| Compound | Space group | Case | Theory | Remark | Result |
|---|---|---|---|---|---|
| CuCo6Sb | P4/mmm | - | ML-r2SCAN meta-GGA | - | volume 12.2 Å³ per atom |
| K3Tl2RhO6 | C2/m | - | ML-r²SCAN + SOC | - | conduction spin splitting coefficient α 0.0000 eV Å |
| C14H11LiO4 | P-1 | - | ML-r²SCAN and r²SCAN+rVV10 | - | highest polar longitudinal frequency 3390 cm-1 |
| ErCo2B2 | Cmcm | - | ML-r2SCAN meta-GGA | - | elastic constant (C66) 146.6 GPa |
| NaDySe2 | R-3m | Eu dopant on a Na site (Eu_Na), under the most favorable growth conditions for the defect | ML-r²SCAN+rVV10 with HSE06 band edges | further charges may be stable | formation energy with Fermi level at valence band top (charge 0) 0.42 eV |
| RbAgBi2F8 | Pmmm | - | ML-r²SCAN + SOC | - | conduction spin splitting 0.0 meV |
| pyroxene SrMnGe2O6 | - | - | ML-r²SCAN+U | - | electron density of states mass 0.37 m_e |
| Bi4SnAsSe2 | I4mm | - | ML-r2SCAN meta-GGA | - | reflectance (633 nm) 71.7 % |
| CaSn4Hf | Amm2 | - | ML-r2SCAN meta-GGA | - | bulk over shear modulus 1.71 |
| O11H13N5 | P2_1 | - | ML-r²SCAN+rVV10 shifted to the HSE06 gap | - | refractive index at long wavelengths 1.598 |
| La2NiMnO6 | C2/m | - | ML-r²SCAN+U | - | density 7.00 g/cm³ |
| SrMn3Ni4Sb5 | Fdd2 | - | ML-r²SCAN+rVV10 | - | largest atomic moment 4.0 μB |